Estimates for ideal, clean interfaces

zirconium disilicide (010) on cubic carbon(110); ML-predicted r²SCAN+rVV10 (remark: this method failed a lab check: work of separation); work of interfacial separation 4.4 J m⁻²